Cu2 Ge1 Nb2 Sc1 (space group P4mm, no. 99) | ML-r²SCAN | plasma frequency 3.70 eV
K2CaCd2S4 (space group C2/m) | ML-HSE | predicted band gap 2.89 eV
interface of KTaO3 with PbZrxGe1−xO3 (x = 0.25), coherently strained to (001)-oriented KNbO3 | an ML model of a dielectric-dependent hybrid + SOC (remark: this method failed a lab check) | hole barrier from the first layer into the second -0.90 eV
uzonite (As4S5) | ML-r²SCAN | formation energy -0.16 eV per atom
CuPO (space group Pbcn) | ML-r²SCAN+rVV10 | mean electron effective mass 0.68 electron masses
F-43m CdSe(110) on Fm-3m SnTe(100) | ML-r²SCAN+rVV10 (remark: this method failed a lab check) | work of separation 0.42 J/m²
Ag2 S4 Sn1 Zn1 (space group I-42m, no. 121), vacant Ag site, optimal growth conditions for forming the defect | ML-r²SCAN with HSE06 band edges (remark: further charges may be stable) | formation energy with Fermi level in mid gap 0.44 eV
O4 Sc1 Ta1 (space group Pnc2, no. 30), Mg atom occupying a Sc lattice site | ML-DD-RSH-CAM (remark: further charges may be stable) | transition level above valence band (+1/0) 1.40 eV